Q: What does ML-r2SCAN+rVV10 with HSE06 band edges give for monolayer GeS on a NiSi$_2$(111) electrode (remark: this method failed a lab check)?
A: The barrier height Φ$_{Bn}$ is 1.12 eV.

Task: estimate the ML-r²SCAN result for Mg$_5$Cr$_4$Re$_2$O$_{24}$ in P$\bar{1}$.
Answer: clamped-ion dielectric permittivity ε(∞) 3.08

Q: What does ML-r²SCAN give for amorphous Zn$_{0.67}$Sr$_{0.33}$O$_{0.817}$N$_{0.122}$ (remark: a learned potential made the glass)?
A: The total dielectric constant (electronic + ionic) is 13.4.

Task: estimate the ML-r2SCAN+rVV10 result for IrO$_2$(101) (rutile structure) with an Al$_3$Sc(111) overlayer (remark: this method failed a lab check).
Answer: ideal work of separation 4.34 J/m²

Q: What does ML-r²SCAN give for amorphous Si89Ni11 oxynitride with 37% N (remark: a learned potential made the glass)?
A: The formation energy is -2.06 eV per atom.

Task: estimate the ML model of a dielectric-dependent hybrid+SOC result for the PbSnO$_3$/Ba$_x$Pb$_{1-x}$SnO$_3$ (x = 0.5) heterojunction grown on KTa$_{0.25}$Nb$_{0.75}$O$_3$(001) (remark: this method failed a lab check).
Answer: conduction-band edge of Ba$_{0.5}$Pb$_{0.5}$SnO$_3$ above that of PbSnO$_3$ -0.33 eV

Task: estimate the ML-r2SCAN+rVV10 result for monolayer α-In2Se3 (tetrahedral In down) on Pd(111).
Answer: rigid work of separation 1.19 J/m²

Q: What does ML-RPBE give for the (10-10) surface of SrRu2O6 in P321?
A: The RPBE adsorption energy of H is -1.03 eV.